{"formula": "BL GaThAs3", "xc": "ML-r2SCAN+rVV10", "remark": "this method failed a lab check", "interlayer separation energy [J/m²]": 0.365}
{"formula": "BL PbPO3F", "xc": "ML-r2SCAN+rVV10", "remark": "this method failed a lab check", "interlayer separation energy [J/m²]": 0.354}
{"formula": "BL AsI3", "xc": "ML-r2SCAN+rVV10", "remark": "this method failed a lab check", "interlayer separation energy [J/m²]": 0.209}
{"formula": "BL BiOsTe4", "xc": "ML-r2SCAN+rVV10", "remark": "this method failed a lab check", "interlayer separation energy [J/m²]": 0.481}
{"formula": "BL Nb3TeBr7", "xc": "ML-r2SCAN+rVV10", "remark": "this method failed a lab check", "interlayer separation energy [J/m²]": 0.247}
{"formula": "BL SnSb2Te4", "xc": "ML-r2SCAN+rVV10", "remark": "this method failed a lab check", "interlayer separation energy [J/m²]": 0.326}
{"formula": "BL Ta3IrS8", "xc": "ML-r2SCAN+rVV10", "remark": "this method failed a lab check", "interlayer separation energy [J/m²]": 0.343}
{"formula": "BL BiMnSO6", "xc": "ML-r2SCAN+rVV10", "remark": "this method failed a lab check", "interlayer separation energy [J/m²]": 0.447}